None of the values below was calculated or measured; each is a machine-learned estimate of what the named method would yield. Some random noise has been added.

For the Ag-on-Ge substitution and interstitial Cr side by side in germanium, ML-predicted HSE06 gives the binding energy (energy released when two neutral defects form a neutral pair) as 1.88 eV.
Modelling the nearest-neighbour configuration of substitutional F on the Ge site and a single As atom replacing Ge in SiGe (remark: all defects neutral) with ML-predicted HSE06, one finds that the defect-pair binding energy is 0.76 eV.
With ML-predicted HSE06, the pair binding strength (energy by which the neutral pair lies below its separate neutral constituents) for Ni at a site normally held by Ge next to Ca at a site normally held by Ge in SiGe, ordered as zinc blende (the real alloy is random) is 1.21 eV.
The ML-predicted HSE06 functional places the interstitial-to-cluster binding energy for a cluster of four Al substituted next to a vacancy in silicon after capturing Hf at an interstitial site (remark: all defects neutral) at 1.5 eV.
The ML-predicted HSE06 value of the incremental binding energy (separate cluster and interstitial minus the combined complex, all neutral) for one Na atom in an interstitial position held at a cluster of one Mg substituted next to a vacancy in silicon is about 1.7 eV.
ML-predicted HSE06 predicts the binding energy (neutral pair relative to its separate neutral parts, positive if bound) for Pt substituting for Si directly beside Y at a site normally held by Si in SiGe (F-43m) to be 1.1 eV.
The ML-predicted HSE06 number for the capture energy (drop in energy on adding one neutral interstitial to the neutral cluster) of the complex formed when a single Na interstitial joins a vacancy decorated with one Zn on adjacent substitutional sites in germanium is 2.19 eV.
Modelling a defect pair in silicon with an extra Pt atom between lattice sites next to one Cu atom in an interstitial position (remark: all defects neutral) with ML-predicted HSE06, one finds that the defect-pair binding energy is about 0.37 eV.
We report the ML-predicted HSE06 binding energy (neutral pair relative to its separate neutral parts, positive if bound) for Si (Fd-3m) containing a substitutional Sc atom and interstitial Mo as nearest neighbours as 2.26 eV.
Within the ML-predicted HSE06 approximation, the neutral-interstitial binding energy for Co at an interstitial site trapped by the dopant-decorated vacancy Bi2V in silicon takes the value 2.2 eV.
Note on Ge containing Te at a site normally held by Ge and substitutional Zr as nearest neighbours: binding energy (separated minus paired, all defects neutral) with ML-predicted HSE06 is 1.5 eV.
The predicted binding energy (energy released when two neutral defects form a neutral pair) for an extra Nb atom between lattice sites and the Fe-on-Ge substitution in adjacent positions in the SiGe, ordered as zinc blende (the real alloy is random) lattice, using ML-predicted HSE06, is 2.2 eV.
Entry for a vacancy decorated with two S and one Sb on adjacent substitutional sites in germanium: ML-predicted HSE06 total binding energy (energy released on assembling the neutral cluster from isolated neutral defects) = about 6.16 eV.
Modelling a complex of one vacancy and four Sb on adjoining lattice sites in silicon with one vanadium atom in an interstitial position attached with ML-predicted HSE06, one finds that the capture energy (drop in energy on adding one neutral interstitial to the neutral cluster) is 1.4 eV.
The ML-predicted HSE06 number for the interstitial detachment energy (cost of moving the added interstitial far from the cluster, all species neutral) of the defect in germanium made by adding an interstitial vanadium atom to a complex of one vacancy and four Al on adjoining lattice sites is 2.03 eV.
For the W_i defect attached to a vacant site bordered by three Sb in substitutional positions in Si (remark: all defects neutral), the interstitial-to-cluster binding energy expected from ML-predicted HSE06 is about 1.96 eV.
For silicon containing the N_i defect and substitutional Sc on the Si site as nearest neighbours, the ML-predicted HSE06 binding energy (drop in energy from two distant neutral defects to one neutral pair) is 2.80 eV.
When the Zn2V cluster in Si after capturing the Pd_i defect is treated with ML-predicted HSE06, the trap binding energy (last interstitial only, all species neutral, positive if trapped) is 3.0 eV.
